Q: What does ML-r2SCAN give for Cr4NiTe8 in No. 164?
A: The Poisson's ratio is 0.283.

Task: estimate the ML-r2SCAN+rVV10 result for melt-quenched amorphous As24Sb19Se24S33 (remark: a learned potential made the glass).
Answer: mean coordination number (MCN) 2.5

Q: What does ML-r2SCAN give for Sr3Y6Al42Pd16 in I4?
A: The imaginary dielectric function ε2 (interband only) at 5 eV is 6.94.

Task: estimate the ML-r2SCAN result for SiAg3Ir15S2 in C2/c.
Answer: electronic density of states at the Fermi level N(EF) 0.65 per eV per atom

Task: estimate the ML-r2SCAN result for As4Ni2Sr in No. 70.
Answer: volume-normalised absorption cross-section of a small spherical particle in water over 400–700 nm 16.1 μm²/μm³

Q: What does ML-r2SCAN give for SnTm2Zn2 in No. 136?
A: The unscreened plasma energy of the conduction electrons is 2.83 eV.

Q: What does ML-r2SCAN+U shifted to the HSE06 gap give for Ba2POCl6 in Cc?
A: The birefringence (λ = 589 nm) is 0.059.

Q: What does ML-r2SCAN give for Y4Ir7Ga6 in Im-3m?
A: The average imaginary part of the interband relative permittivity (800–2500 nm) is 31.2.

Q: What does ML-r2SCAN give for Na3OS3V in No. 36?
A: The Fröhlich coupling constant α for holes is 4.8.

Q: What does ML-r2SCAN + spin-orbit coupling give for As2S6SiTl2 in No. 164?
A: The valence-band spin-splitting energy is 0.00 meV.

Q: What does ML-r2SCAN+U give for F21FeRb12V3 in No. 15?
A: The separation of the two highest valence bands in the VBM spin channel is 0.003 eV.

Task: estimate the ML-r2SCAN result for Ce2S3 (cerium sesquisulfide) in No. 11.
Answer: elastic stiffness constant C11 89 GPa

Task: estimate the ML-r2SCAN result for IrZn in No. 194.
Answer: cohesive energy per atom with spin-orbit coupling (SOC) 4.11 eV atom⁻¹

Q: What does ML-r2SCAN give for GePdZr in No. 216?
A: The phonon free energy Fph(298 K) is -19 meV/atom.

Task: estimate the ML-r2SCAN result for La3NSi in No. 115.
Answer: √⟨v_F²⟩ 3.26 ×10⁵ m/s

Task: estimate the ML-r2SCAN result for AmCu3ErO12Ra4Sr3 in No. 123.
Answer: elastic stiffness constant C33 150 GPa

Task: estimate the ML-r2SCAN result for Ag32AlIn9Lu3Sm16Sn3 in No. 111.
Answer: electronic density of states at the Fermi level N(EF) 0.443 per eV per atom

Q: What does ML-r2SCAN give for AlHfTa in No. 38?
A: The resistivity–mean free path product along the best axis is 20.7 ×10⁻¹⁶ Ω m².

Q: What does ML-r2SCAN with HSE06's shift give for melt-quenched amorphous 88SiO2·12GeO2 (remark: a learned potential made the glass; this method failed a lab check)?
A: The n (λ = 633 nm) is 1.479.

Task: estimate the ML-r2SCAN result for Ni2PtTa5 in No. 139.
Answer: reflectance at 633 nm 60.7 %

Q: What does ML-r2SCAN give for La2OS2 in No. 1?
A: The zero-point vibrational energy (ZPVE) is 37.1 meV/atom.

Task: estimate the ML-r2SCAN result for neutral V_{Bi} in Bi2LaTa in No. 164.
Answer: vacancy-induced change in total magnetic moment 0.000 μB

Task: estimate the ML-r2SCAN+U and HSE06 result for Al12CoO25U2 in No. 197.
Answer: largest squared thickness coupling factor 0.24 %

Q: What does ML-r2SCAN give for Sr2AuGa6 in P-3m1?
A: The reflectance at 633 nm is 70.3 %.

Q: What does ML-r2SCAN + spin-orbit coupling give for H6K2O10ReSnZn2 in No. 1?
A: The r2SCAN band gap with spin-orbit coupling is 0.94 eV.

Task: estimate the ML-r2SCAN result for AlFe3Ta4 in No. 15.
Answer: reflectance at 650 nm 57.7 %

Task: estimate the ML-r2SCAN+rVV10 result for Ag8CsK3P4S16 in No. 7.
Answer: splitting of the top two valence bands 0.040 eV

Q: What does ML-r2SCAN give for V4Fe2NiB5 in P6422?
A: The elastic stiffness constant C13 is 145 GPa.

Task: estimate the ML-r2SCAN+U result for Cd2S10W3 (100) in No. 12.
Answer: estimated surface band gap 1.13 eV

Q: What does ML-HSE06 give for Ge4K4O6S3Se in No. 160?
A: The magnetic moment is 0.000 μ_B/atom.

Q: What does ML-r2SCAN give for Mg2NiRhGe2 in Ibam?
A: The calculated density is 5.94 g cm⁻³.

Task: estimate the ML-r2SCAN result for LiPO3 (lithium metaphosphate) in No. 15 (at 300 K).
Answer: lattice contribution to the thermal conductivity 2.67 W/m-K